Estimated by a model fitted to DFT

Formula & Functional & Work of separation [J/m²] \\
\hline
TiRe(110) on top of Yb(100) & ML-r²SCAN+rVV10 & 2.62 \\